{"formula": "Mg9Ge5", "sg": "P6_3/m", "xc": "ML-DFT-r2SCAN", "K_0 [GPa]": 57}
{"formula": "HgF2(111)/cubic PbTiO3(100) heterostructure, coincidence cell 2", "xc": "ML-r2SCAN+rVV10 with HSE06 band edges", "valence band offset (HgF2 relative to PbTiO3) [eV]": -1.87}
{"formula": "junction between GaAsP (43.75% P) and MgSTe (12.5% Te), strained to GaAs (001)", "xc": "ML-HSE06 + SOC", "remark": "this method failed a lab check", "valence band offset (GaAs0.5625P0.4375 relative to MgS0.875Te0.125) [eV]": 1.44}
{"formula": "ScIr2", "sg": "Cmmm", "case": "(110) face", "xc": "an ML model of the study of adsorption in HSE06 (starting from r2SCAN's structures)", "HSE06 adsorption energy of S [eV]": -2.79}